Estimates, from a fitted model

# ML-estimated enthalpy of formation ΔH_f [eV/atom]; ML-estimated linear thermal expansion coefficient [10⁻⁶ K⁻¹]; ML-estimated total thermal conductivity [W/(m K)]; ML-estimated bulk modulus [GPa]; ML-estimated highest optical phonon frequency [cm⁻¹]
AlLa$_2$ -0.32, 11, 5.7, 43.2, 206
MoTi -0.12, 7.6, 37, 169, 251
Ga3P5 -0.39, 7.8, 6.4, 69, 425
Eu$_{0.77}$Ba$_{0.23}$O (#225) -3.12, 15, 1.9, 97, 266
LuNi -0.44, 14, 36, 92, 175
CoTlO$_2$ -1.02, 9, 7.2, 101, 620
RbBrCl$_2$ -1.22, 48, 0.56, 9.9, 323
SrPt -0.76, 15, 38, 65, 138
YIn2 -0.56, 17, 16, 63, 184
Fe$_2$Ti$_4$Ce$_3$O$_{16}$ -3.18, 9, 2.2, 163, 789
Al$_3$B -0.07, 16, 120, 102, 638
SnMg -0.20, 24, 61, 41.1, 188
Ho$_4$Ge$_2$Se$_3$O$_7$ -2.78, 10, 2.2, 114, 686
ScLu -0.12, 10, 14, 52, 179
Nd$_9$RbSi$_6$Se$_{24}$Br$_4$ -1.52, 15, 0.62, 39.3, 454
Ga2InAs3 -0.37, 6.2, 9, 68, 261
ZrIn -0.44, 11, 27, 94, 192
Li$_{1.33}$Pb$_{0.67}$ -0.36, 34, 22, 27.9, 345
BaSO3 -2.48, 18, 2.4, 52, 1026
KBr$_{0.1}$Cl$_{0.9}$ -2.25, 39, 3.7, 17.9, 162
MoTaNaO$_6$ -2.47, 12, 2.3, 77, 1004
NiK2SO5 -1.85, 23, 2.5, 45.6, 1142
TbSe$_2$ -1.75, 14, 10, 80, 209
Zn2.5662Mg0.1638Al0.18P2 -0.44, 12, 3.3, 76, 396